Properties predicted by machine learning for known or invented materials:

ML-DFT-r2SCAN predicts that HfNGaIn in F-43m has a bulk modulus of 113 GPa.

ML-DFT-r2SCAN gives ScMnGa4 in Cmcm a predicted band gap of 0.00 eV.

ML-DFT-r2SCAN predicts that the V_C^{0} defect in Nb4Al3Fe6C4 in P63/mmc (C-rich growth conditions) has a formation energy of 1.09 eV.

ML-r2SCAN+rVV10 predicts that Ba2SbSe3 in Immm has a formation energy of -1.64 eV per atom.

ML-HSE06, on the structure from r2SCAN+U predicts that MnFeAl2Rh4O12 in P-6m2 has an electronic permittivity of 6.65.

ML-r2SCAN+rVV10 gives P42/mnm CoF2(100) on R-3m MgAl2Se4(0001) (remark: this method failed a lab check) a work of separation of 0.20 J/m².

ML-HSE06 + spin-orbit coupling gives Al0.4375Ga0.5625As0.4375Sb0.5625/Zn0.5Cd0.5Se on InP(110) (remark: this method failed a lab check) an electron barrier from the first layer into the second of -0.77 eV.

ML-DFT-r2SCAN gives V5Se8 in R3m a shear modulus of 41.5 GPa.

ML-DFT-r2SCAN gives largely disordered ScCd in contact with a-Al2O3 (remark: a learned potential made the glass) a unrelaxed work of separation of 3.40 J/m².

ML-DFT-r2SCAN predicts that Zr-doped Co at 650 K has a free energy of segregation to grain boundaries of -0.99 eV.

ML-DFT-r2SCAN gives crystalline Zr on amorphous Al2O3 (remark: a learned potential made the glass; this method failed a lab check) an effective work function of 3.63 eV.

ML-DFT-HSE06 gives TaCo3Ru4 in Im-3m a predicted band gap of 0.00 eV.